Machine-learning estimates, not calculations

| Compound | Theory | Remark | Result |
|---|---|---|---|
| P4/nmm BiOF(001) on I-4 Cu2ZnSnS4(001) | surrogate r2SCAN+rVV10 | - | work of separation per unit area 0.67 J/m^2 |
| F-43m BeSe(111)A on R-3m GaGeTe(0001) | surrogate r2SCAN+rVV10 | - | work of separation per unit area 0.28 J/m^2 |
| LaPt2(100) [Fd-3m]/AlInN2(100) [Pmc21] [wurtzite (11-20)] interface | surrogate r2SCAN+rVV10 | this method failed a lab check: work of separation | work of separation per unit area 2.59 J/m^2 |
| Ni2B(112)/CoAl(110) interface | surrogate r2SCAN+rVV10 | this method has passed no lab check, and failed one on pairs that react | interface separation energy 3.97 J/m^2 |
| Co(0001) [P63/mmc]/YB12(111) [Fm-3m] interface | surrogate r2SCAN+rVV10 | - | work of separation per unit area 5.49 J/m^2 |
| Ni3Si(111) [Pm-3m]/ScSb(100) [Fm-3m] interface | surrogate r2SCAN+rVV10 | - | work of separation per unit area 2.23 J/m^2 |
| TiGa3(001) [I4/mmm]/NbB2(0001) [P6/mmm] interface | surrogate r2SCAN+rVV10 | - | work of separation per unit area 4.62 J/m^2 |
| Y3TaO7(010) [C2221]/AlGaN2(100) [Pmc21] [wurtzite (11-20)] interface | surrogate r2SCAN+rVV10 | - | work of separation per unit area 1.6 J/m^2 |
| TiO(001) [C2/m]/RbYS2(10-14) [R-3m] interface | surrogate r2SCAN+rVV10 | this method failed a lab check: work of separation | work of separation per unit area 1.27 J/m^2 |
| YSi2(11-20) [P6/mmm]/WC(10-11) [P-6m2] interface | surrogate r2SCAN+rVV10 | - | work of separation per unit area 3.08 J/m^2 |
| SeO2(100) [P42/mbc]/Ba2NF(10-14) [R-3m] interface | surrogate r2SCAN+rVV10 | - | work of separation per unit area 1.03 J/m^2 |
| TaNi2(112) [I4/mmm]/WSe2(0001) [P63/mmc] interface | surrogate r2SCAN+rVV10 | this method failed a lab check: work of separation | work of separation per unit area 1.17 J/m^2 |
| I41md TaAs(103) on R-3m NaTmS2(0001) | surrogate r2SCAN+rVV10 | this method failed a lab check: work of separation | work of separation per unit area 0.31 J/m^2 |
| P63/mmc NiSb(0001) on P-3m1 Er2O2Se(0001) | surrogate r2SCAN+rVV10 | this method failed a lab check: work of separation | work of separation per unit area 2.31 J/m^2 |
| Pd(110) [Fm-3m]/LaCu2(0001) [P6/mmm] interface | surrogate r2SCAN+rVV10 | - | work of separation per unit area 4.2 J/m^2 |
| InP(110) [F-43m]/CsH(100) [Fm-3m] interface | surrogate r2SCAN+rVV10 | - | work of separation per unit area 0.58 J/m^2 |
| Fm-3m ThGe(100) on I4/mcm Cr5B3(001) | surrogate r2SCAN+rVV10 | - | work of separation per unit area 3.59 J/m^2 |
| I41md NbAs(001) on Fm-3m Rh2P(111) | surrogate r2SCAN+rVV10 | - | work of separation per unit area 4.22 J/m^2 |
| I4/mmm Gd2BiO2(001) on Pnma YScO3(100) | surrogate r2SCAN+rVV10 | this method failed a lab check: work of separation | work of separation per unit area 1.89 J/m^2 |
| TaN(10-10) [P-6m2]/ZrRu(100) [Pm-3m] interface | surrogate r2SCAN+rVV10 | - | work of separation per unit area 3.91 J/m^2 |
| Ag2F(10-10) [P-3m1]/SrGa4(101) [I4/mmm] interface | surrogate r2SCAN+rVV10 | - | work of separation per unit area 2.46 J/m^2 |
| Ti5Al2C3(0001) [R-3m]/Ti(0001) [P63/mmc] interface | surrogate r2SCAN+rVV10 | - | work of separation per unit area 4.6 J/m^2 |
| HfN(110)/Sr(111) interface | surrogate r2SCAN+rVV10 | this method has passed no lab check, and failed one on pairs that react | interface separation energy 2.15 J/m^2 |
| MnBi(10-10) [P63/mmc]/ZnSnAs2(110) [I-42d] interface | surrogate r2SCAN+rVV10 | this method failed a lab check: work of separation | work of separation per unit area 1.27 J/m^2 |